Surrogate-model predictions (not simulated directly)

compound & functional & remark & static dielectric constant \\
\hline
amorphous Cr49Hf37Si14 oxynitride with 47% N & ML-DFT-r2SCAN & a learned potential made the glass & 19.2 \\
amorphous Ge$_{22}$As$_{23}$Te$_{24}$Se$_{31}$ & ML-DFT-r2SCAN & a learned potential made the glass & 14.4 \\
amorphous Mg$_{17}$Ge$_{41}$N$_{33}$O$_{9}$ (mass density 2.915 g cm⁻³) & ML-DFT-r2SCAN & a learned potential made the glass & 14.1 \\
amorphous (Al$_{2}$O$_{3}$)$_{0.317}$(MgO)$_{0.359}$(HfO$_{2}$)$_{0.262}$(Nb$_{2}$O$_{5}$)$_{0.062}$ & ML-DFT-r2SCAN & a learned potential made the glass & 12.5 \\
amorphous Hf80B16Ni4 oxide & ML-DFT-r2SCAN & a learned potential made the glass & 16.8 \\
amorphous Al47Si26La16Zr11 oxide & ML-DFT-r2SCAN & a learned potential made the glass & 10.9 \\
amorphous (In$_{2}$O$_{3}$)$_{0.266}$(SnO$_{2}$)$_{0.456}$(ZnO)$_{0.278}$ & ML-DFT-r2SCAN & a learned potential made the glass & 15.4 \\
amorphous Ge$_{0.92}$Sr$_{0.08}$O$_{0.475}$N$_{0.964}$ & ML-DFT-r2SCAN & a learned potential made the glass & 11.1 \\
amorphous In68Sn19Ge13 oxide & ML-DFT-r2SCAN & a learned potential made the glass & 15.1 \\
amorphous Ga$_{15}$Si$_{25}$Te$_{60}$ & ML-DFT-r2SCAN & a learned potential made the glass & 11.9 \\
amorphous As$_{9}$Sb$_{22}$Te$_{42}$S$_{27}$ & ML-DFT-r2SCAN & a learned potential made the glass & 30.5 \\
amorphous (SiO$_{2}$)$_{0.462}$(La$_{2}$O$_{3}$)$_{0.183}$(MgO)$_{0.355}$ & ML-DFT-r2SCAN & a learned potential made the glass & 12.5 \\
amorphous Ba43Ta40Si17 oxide & ML-DFT-r2SCAN & a learned potential made the glass & 13.1 \\
amorphous B77Ta23 oxide & ML-DFT-r2SCAN & a learned potential made the glass & 6.68 \\
amorphous Si60Co37Hf3 oxide & ML-DFT-r2SCAN & a learned potential made the glass & 6.02 \\
amorphous Si40Ge20Te40 & ML-DFT-r2SCAN & a learned potential made the glass & 16.4 \\